Surrogate-model predictions

surrogate r²SCAN+rVV10 predicts that a tetragonal FePt(001)/tetragonal CuBSe2(103) junction (remark: this method failed a lab check: work of separation) has a work of separation of 2.93 J m-2. surrogate r²SCAN+rVV10 gives a cubic TaN(100)/orthorhombic Zr3AlN(010) junction a work of separation of 3.4 J m-2.